## Na₂BaCdAs₂ [Pmc2₁, no. 26]
ML-r2SCAN+rVV10 shifted to the HSE06 gap results
estimated absorption threshold measured from the band-gap energy: 0.120 eV